Rough figures, taken from calculations and perturbed at random

Calculations on a H interstitial defect adjacent to Mg substituting for Si (H_i–Mg_Si) in alpha-quartz silica [P3_221] with approximate HSE06 yield a binding energy Eb (Mg_Si′ + H_i• ⇌ (Mg_Si–H_i)×, positive means attraction) of 1.87 eV.
With approximate HSE06, we obtain for a P vacancy adjacent to Be substituting for In (V_P–Be_In) in cubic indium phosphide [F-43m] a binding energy Eb (Be_In′ + V_P• ⇌ (Be_In–V_P)×, positive means attraction) of 0.66 eV.
With approximate HSE06, we obtain for Zr substituting for Sc adjacent to Zr substituting for Sc (Zr_Sc–Zr_Sc) in cubic scandium oxide a binding energy Eb (Zr_Sc′ + Zr_Sc× ⇌ (Zr_Sc–Zr_Sc)′, positive means attraction) of 0.51 eV.
Calculations on As substituting for Si adjacent to Al substituting for Si (As_Si–Al_Si) in 4H-silicon carbide with approximate HSE06 yield a binding energy Eb (n-type limit, EF = Ec, positive means attraction) of 0.29 eV.
With approximate HSE06, we obtain for a La vacancy adjacent to Si substituting for La (V_La–Si_La) in hexagonal lanthanum oxide [P-3m1] (remark: the host may rearrange around Si_La–v_La(-4); Si_La–v_La(-4) may not be converged; Si_La–v_La can rearrange into a lower defect) a binding energy Eb (Si_La′ + V_La′′′ ⇌ (Si_La–V_La)′′′′, positive means attraction) of 0.59 eV.
With approximate HSE06, we obtain for F substituting for N adjacent to B substituting for Ga (F_N–B_Ga) in wurtzite gallium nitride [P6_3mc] a binding energy Eb (p-type limit, EF = Ev, positive means attraction) of 1.37 eV.
Calculations on Bi on Ge's site next to interstitial H in diamond-cubic Ge [Fd-3m] with approximate HSE06 yield a binding energy Eb (neutral pair from neutral constituents, positive means attraction) of 0.91 eV.
Calculations on an O vacancy adjacent to Ga substituting for Ti (V_O–Ga_Ti) in rutile titanium dioxide with approximate HSE06 (remark: sensitive to the host's soft mode) yield a binding energy Eb (Ga_Ti× + V_O•• ⇌ (Ga_Ti–V_O)••, positive means attraction) of 0.22 eV.
With approximate HSE06, we obtain for Hf substituting for Al adjacent to Ca substituting for Al (Hf_Al–Ca_Al) in 2H-aluminum nitride a binding energy Eb (neutral pair from neutral constituents, positive means attraction) of 4.35 eV.
Calculations on Si on Hf's site next to W on Hf's site in HfZrO4 [Pc] (an ordered alloy) with approximate HSE06 (remark: some electrons of Si_Hf–W_Hf(-6) may be the host's own; Si_Hf–W_Hf(-6) may not be converged; the host may rearrange around Si_Hf–W_Hf(-6); some electrons of Si_Hf(-2) may be the host's own; some electrons of W_Hf(-4) may be the host's own) yield a binding energy Eb (Si_Hf′′ + W_Hf′′′′ ⇌ (Si_Hf–W_Hf)′′′′′′, positive means attraction) of -0.52 eV.
Calculations on Ga on Zn's site next to Hf on In's site in InGaZnO4 [P2/m] (an ordered alloy) with approximate HSE06 yield a binding energy Eb (n-type limit, EF = Ec, positive means attraction) of -0.73 eV.
Calculations on a vacancy of Si next to interstitial F in zinc-blende SiGe [F-43m] (an ordered alloy) with approximate HSE06 (remark: v_Si–F_i(-1) can rearrange into a lower defect; F_i can rearrange into a lower defect) yield a binding energy Eb (V_Si× + F_i′ ⇌ (V_Si–F_i)′, positive means attraction) of 1.84 eV.
Calculations on Be substituting for Ga adjacent to As on the Ga site (Be_Ga–As_Ga) in zinc-blende gallium arsenide [F-43m] with approximate HSE06 yield a binding energy Eb (neutral pair from neutral constituents, positive means attraction) of 1.26 eV.
With approximate HSE06, we obtain for an O vacancy adjacent to C substituting for Al (V_O–C_Al) in alpha-alumina (remark: C_Al–v_O(-4) can rearrange into a lower defect; C_Al–v_O(-4) may not be converged; C_Al–v_O can rearrange into a lower defect; the host may rearrange around C_Al–v_O(-4); the host may rearrange around C_Al(-3)) a binding energy Eb (C_Al′′′ + V_O′ ⇌ (C_Al–V_O)′′′′, positive means attraction) of 2.18 eV.
Calculations on a vacancy of O next to a vacancy of O in tetragonal SrTiO3 [I4/mcm] with approximate HSE06 (remark: sensitive to the host's soft mode; the perfect host can distort, which the reference lacks; v_O–v_O(+4) may not be converged) yield a binding energy Eb (V_O•• + V_O•• ⇌ (V_O–V_O)••••, positive means attraction) of 0.23 eV.
Calculations on Be on Ga's site next to Li on Ga's site in β-Ga2O3 [C2/m] with approximate HSE06 yield a binding energy Eb (EF = Ev + Eg/2, positive means attraction) of -0.53 eV.
With approximate HSE06, we obtain for a Fe interstitial defect adjacent to a substitutional Ga impurity (Fe_i–Ga_Si) in silicon-I a binding energy Eb (Ga_Si′ + Fe_i• ⇌ (Ga_Si–Fe_i)×, positive means attraction) of 0.58 eV.
With approximate HSE06, we obtain for a Sn vacancy adjacent to a Sn vacancy (V_Sn–V_Sn) in α-tin monoxide (remark: the host may rearrange around v_Sn–v_Sn(-2)) a binding energy Eb (neutral pair from neutral constituents, positive means attraction) of -0.15 eV.
With approximate HSE06, we obtain for Y substituting for Hf adjacent to Ta substituting for Hf (Y_Hf–Ta_Hf) in hafnium oxide (HfO2) [Pca2_1] a binding energy Eb (Ta_Hf• + Y_Hf′ ⇌ (Ta_Hf–Y_Hf)×, positive means attraction) of -0.05 eV.
With approximate HSE06, we obtain for C on B's site next to a vacancy of B in BN [F-43m] a binding energy Eb (neutral pair from neutral constituents, positive means attraction) of 3.84 eV.
With approximate HSE06, we obtain for Ti substituting for Mg adjacent to N substituting for O (Ti_Mg–N_O) in rock-salt magnesium oxide a binding energy Eb (neutral pair from neutral constituents, positive means attraction) of 3.63 eV.
With approximate HSE06, we obtain for Nb substituting for Zr adjacent to Ca substituting for Zr (Nb_Zr–Ca_Zr) in m-zirconia a binding energy Eb (EF = Ev + Eg/2, positive means attraction) of 0.62 eV.
With approximate HSE06, we obtain for B on C's site next to Mg on C's site in C [Fd-3m] a binding energy Eb (EF = Ev + Eg/2, positive means attraction) of 0.61 eV.
With approximate HSE06, we obtain for Si on Ge's site next to Si on Ge's site in α-quartz GeO2 [P3121] a binding energy Eb (Si_Ge× + Si_Ge× ⇌ (Si_Ge–Si_Ge)×, positive means attraction) of 0.26 eV.
With approximate HSE06, we obtain for Ti substituting for In adjacent to N substituting for O (Ti_In–N_O) in c-indium oxide (remark: N_O–Ti_In(+5) may not be converged) a binding energy Eb (N_O•••• + Ti_In• ⇌ (N_O–Ti_In)•••••, positive means attraction) of -0.91 eV.
With approximate HSE06, we obtain for Sn substituting for Zn adjacent to Cl substituting for O (Sn_Zn–Cl_O) in B4 zinc oxide a binding energy Eb (EF = Ev + Eg/2, positive means attraction) of -1.44 eV.
With approximate HSE06, we obtain for Y substituting for Hf adjacent to La substituting for Hf (Y_Hf–La_Hf) in hafnium silicate (HfSiO4) [I4_1/amd] a binding energy Eb (La_Hf× + Y_Hf′ ⇌ (La_Hf–Y_Hf)′, positive means attraction) of -0.19 eV.
Calculations on N substituting for O adjacent to F substituting for O (N_O–F_O) in rhombohedral perovskite lanthanum aluminate with approximate HSE06 yield a binding energy Eb (F_O• + N_O× ⇌ (F_O–N_O)•, positive means attraction) of -0.37 eV.